trigonal WZr2C3 (P-3m1), one tungsten and one zirconium atom with their lattice sites swapped, charge: 0 / ML-r2SCAN / energy cost of swapping two nearby atoms 0.92 eV
tetragonal ZnNaP (P4/nmm), sodium vacancy, in the growth regime where the defect forms most readily / ML-r2SCAN with HSE06 band edges (remark: further charges may be stable) / formation energy for EF in the middle of the band gap -0.02 eV
tetragonal PdNiTe (P4/nmm) / ML-r2SCAN / shear modulus G 30.2 GPa
crystalline Zr3TaN4 on amorphous HfO2 with 4.5 O/nm² between them / ML-r2SCAN (remark: a learned potential made the glass) / rigid work of separation 5.01 J/m²
orthorhombic PdBaS2 (Cmcm), potassium substituting for barium / ML-r2SCAN+rVV10 with HSE06 band edges (remark: further charges may be stable) / charge-state transition level (-1/0) referenced to the VBM 0.17 eV
Sr2Rh2Ge (C2/c) / ML-r2SCAN+rVV10 / estimated energy gap 0.00 eV
tetragonal Al2Au2Ca (P4/nmm), (001)-oriented surface / an ML model of the study of adsorption in HSE06 (starting from r2SCAN's structures) / HSE06 adsorption energy of OH -1.72 eV
B2MgS4 (Fd-3m) / ML-r2SCAN0 / electronic dielectric constant 5.21
amorphous La0.7Ta0.3O1.8 deposited on 4H-SiC / ML-r2SCAN with hybrid band edges (remark: a learned potential made the glass; this method failed a lab check) / CBM of La0.7Ta0.3O1.8 relative to 4H-SiC 0.40 eV
tetragonal Be2Ir12Yb4CsGe2 (I4/mmm) / ML-r2SCAN / estimated energy gap 0.00 eV
YZr5Si6 (Immm) / ML-r2SCAN / ΔHf -0.86 eV/atom
La2Mg2Mo7Ir3Rh2 (I4/m) / ML-r2SCAN / plasma frequency 2.81 eV
monoclinic Fe6TiMg3S2O20 (C2/m) / ML-r2SCAN+U+rVV10 (remark: without LO-TO splitting) / highest optical phonon frequency at Γ 1034 1/cm
monoclinic Mo2WCuRbO10 (P2_1/m) / ML-r2SCAN+U / estimated energy gap 1.27 eV
hexagonal Ru6ScAs4 (P-6m2), (11-26)-oriented surface / ML-r2SCAN / electron work function 4.42 eV
tetragonal ordered Zn0.5Hg0.5SiAs2 (I-4), at a temperature of 300 K / ML-r2SCAN+rVV10 / isotopically pure lattice thermal conductivity 4.7 W m⁻¹ K⁻¹
junction between NaTa0.75Sb0.25O3 and LaGa0.5In0.5O3 grown on SrTiO3(001) / an ML model of a dielectric-dependent hybrid+SOC (remark: this method failed a lab check) / VBM of NaTa0.75Sb0.25O3 relative to LaGa0.5In0.5O3 -0.50 eV
In4HfSe2S6 (R3m), As on Se's site, in the growth that favours it most / ML-r2SCAN+rVV10 with HSE06 band edges (remark: further charges may be stable) / formation energy for EF in the middle of the band gap 1.02 eV
melt-quenched amorphous Ag11Ge20Te14Se55 (at.%) / ML-r2SCAN+rVV10 (remark: a learned potential made the glass) / Young's modulus (Y) 21.6 GPa
P-4m2 HgCdTe2(100) [zincblende (110)] on Fm-3m RbBr(100) / ML-r2SCAN+rVV10 with HSE06 band edges / VBM of HgCdTe2 relative to RbBr 2.21 eV
Sr3Eu3Be8Si8H2 (P31m) / ML-r2SCAN / bulk elastic modulus 70 GPa
amorphous Zn28Hf25Sb25Mg22 oxide / ML-r2SCAN+rVV10 (remark: a learned potential made the glass) / ρ 6.48 g/cm^3
SrIrTeO6 (P312) / ML-r2SCAN / ΔHf -1.60 eV/atom
HgGa2ZrP4 (I-42m), (102) surface / ML-r2SCAN / ionization energy 5.38 eV